Estimated by a model fitted to DFT

1. h-BN (P63/mmc), In on B's site next to Si on B's site: estimated HSE06 binding energy evaluated at the valence band's top -0.03 eV
2. hexagonal La2O3 (P-3m1), sulfur substituting for oxygen next to a vacant lanthanum site: estimated HSE06 binding energy of the pair in charge state +1 4.57 eV
3. β-Si3N4, Se_N with a neighbouring V_N, q = +2: surrogate r2SCAN kinetic barrier to long-range diffusion 5.04 eV
4. monoclinic Ga2O3, P_O substitutional defect and As on the O sublattice on neighbouring sites: ML-HSE06 (remark: shallow levels aren't counted) +4/+2 charge-state transition energy above the VBM 1.63 eV
5. anatase TiO2 (I41/amd), extra Cr atom between lattice sites next to P on the Ti sublattice: ML-HSE06 (remark: shallow levels aren't counted) ε(+4/+3) above the valence band maximum 2.04 eV
6. wurtzite GaN, Fe_Ga-Cl_i complex: estimated HSE06 (remark: shallow levels aren't counted) energy of the 0/-1 transition below the conduction band bottom 0.42 eV
7. monoclinic ZrO2, Y_Zr-Li_i pair: estimated HSE06 binding energy associated with Y_Zr(-1) + Li_i(0) → Y_Zr–Li_i(-1) 0.16 eV
8. rutile SnO2, C occupying one O site with Zn substituting for Sn as its nearest neighbour: ML-HSE06 (remark: shallow levels aren't counted) ε(+2/0) − E_V 2.48 eV
9. 4H-carborundum, complex of substitutional vanadium on the Si site and substitutional Y on the Si site: surrogate HSE06 binding energy of the complex (energy cost of separating the pair) for vanadium_Si^{1-} + Y_Si^{1-} → (vanadium_Si–Y_Si)^{2-} -0.39 eV
10. cubic BAs, Na on B's site next to Si on As's site: ML-predicted HSE06 (remark: shallow levels aren't counted) +1/0 level, VBM-referenced 0.02 eV
11. HfO2 (P21/c), +2 state of interstitial Pd atoms, monoclinic: surrogate r2SCAN migration barrier 3.71 eV
12. wurtzite AlN (P63mc), Hf on Al's site next to interstitial Cr: ML-estimated HSE06 complex binding energy for total charge 0 1.29 eV
13. Si2N2O (Cmc21), C replacing a N atom paired with Ga substituting for Si: ML-predicted HSE06 (remark: shallow levels aren't counted) location of ε(+2/+1) above the valence band edge 0.28 eV
14. alpha-quartz SiO2 (P3221), Cu_Si-O_i pair: surrogate HSE06 fixed-charge binding energy (q = -3) -0.28 eV
15. wurtzite ZnO, Be on Zn's site next to Ge on Zn's site: estimated HSE06 complex binding energy for total charge +2 0.1 eV
16. zinc-blende GaAs (F-43m), nearest-neighbor pair of interstitial N and a F_i interstitial: ML-estimated HSE06 binding energy (Fermi level at the conduction band's bottom) 0.09 eV
17. α-Al2O3, 1NN complex of the Nb-on-Al substitution with substitutional Zn on the Al site: surrogate HSE06 (remark: shallow levels aren't counted) +2/+1 ionization level above the VBM 0.11 eV
18. silicon, Be interstitial paired with a C_i interstitial: surrogate HSE06 binding energy (positive if they attract) (Be_i(0) + C_i(0) → Be_i–C_i(0)) 2.11 eV
19. bulk 2H-WSe2, complex of interstitial fluorine and a F_i interstitial: ML-predicted HSE06 complex binding energy with E_F at the conduction band's bottom -0.2 eV
20. alpha-CaF2, 1NN complex of the Cl interstitial with C substituting for F: estimated HSE06 energy released by the reaction C_F(0) + Cl_i(-1) → C_F–Cl_i(-1) 1.56 eV
21. Hf0.5Zr0.5O2 in hafnia's polar orthorhombic form, with Hf and Zr in alternate (001) planes, C on Hf's site next to N on O's site: estimated HSE06 complex binding energy, C_Hf(0) + N_O(+3) → C_Hf–N_O(+3) 3.1 eV